ML estimates for real and hypothetical materials (not simulated directly)

Compound, Theory, Remark, Barrier height Φ_Bn [eV]
YbHg(100)/AlP(100) interface, ML-r2SCAN+rVV10 with HSE06 band edges, this method failed a lab check, 0.5
Pm-3m TiRu(110) on F-43m InP(100), ML-r2SCAN+rVV10 with HSE06 band edges, this method failed a lab check, 0.5
P-6m2 NbN(10-10) on P-3m1 ZrS2(0001), ML-r2SCAN+rVV10 with HSE06 band edges, this method failed a lab check, 0.6
TaO2(100)/orthorhombic ThO2(210) interface, ML-r2SCAN+rVV10 with HSE06 band edges, this method failed a lab check, 2.0
LaB6(111)/LiBr(100) interface, ML-r2SCAN+rVV10 with HSE06 band edges, this method failed a lab check, 3.0
ThNi2(10-10)/NiO(100) interface, ML-r2SCAN+rVV10 with HSE06 band edges, this method failed a lab check, 2.5
Ru(10-10)/cubic C(111) interface, ML-r2SCAN+rVV10 with HSE06 band edges, this method failed a lab check, 4.4
Sn(100)/BaWO4(101) interface, ML-r2SCAN+rVV10 with HSE06 band edges, this method failed a lab check, 2.6
NiAs(10-10)/CdCl2(0001) interface, ML-r2SCAN+rVV10 with HSE06 band edges, this method failed a lab check, 1.0
LuMg(110)/cubic Hf(111) interface, ML-r2SCAN+rVV10 with HSE06 band edges, this method failed a lab check, 0.8
Pm-3m ZrIr3(111) on Pnnm In4Se3(010), ML-r2SCAN+rVV10 with HSE06 band edges, this method failed a lab check, 0.1
Ir(100)/hexagonal BN(0001) interface, ML-r2SCAN+rVV10 with HSE06 band edges, this method failed a lab check, 3.6
Cu(111)/cubic CdS(110) interface, ML-r2SCAN+rVV10 with HSE06 band edges, this method failed a lab check, 0.1
MoC(10-10)/Ag2BaSnSe4(001) interface, ML-r2SCAN+rVV10 with HSE06 band edges, this method failed a lab check, 0.8
SrPd2(111)/Mg2Sn(111) interface, ML-r2SCAN+rVV10 with HSE06 band edges, this method failed a lab check, 0.0
NbSb2(10-1)/Zr3N4(100) interface, ML-r2SCAN+rVV10 with HSE06 band edges, this method failed a lab check, 0.3
Pm-3m LaMg(100) on I4/mmm Ba2ZnN2(001), ML-r2SCAN+rVV10 with HSE06 band edges, this method failed a lab check, 0.1
Pnma Co2Si(101) on Pm-3m Na3OCl(100), ML-r2SCAN+rVV10 with HSE06 band edges, this method failed a lab check, 0.4
PdTe(10-10)/Rb2PbCl6(100) interface, ML-r2SCAN+rVV10 with HSE06 band edges, this method failed a lab check, 0.5
"Zn(0001)/PbS(100) interface, coincidence cell 2", ML-r2SCAN+rVV10 with HSE06 band edges, this method failed a lab check, -0.2
Nb2Se(001)/Gd3Ga5O12(110) interface, ML-r2SCAN+rVV10 with HSE06 band edges, this method failed a lab check; 4f levels left out, 1.3
Cu(111)/SrO(100) interface, ML-r2SCAN+rVV10 with HSE06 band edges, this method failed a lab check, 2.3
Cu(111)/NaBr(100) interface, ML-r2SCAN+rVV10 with HSE06 band edges, this method failed a lab check, 2.1
Ti3AlC(100)/BiAlO3(11-20) interface, ML-r2SCAN+rVV10 with HSE06 band edges, this method failed a lab check, 0.7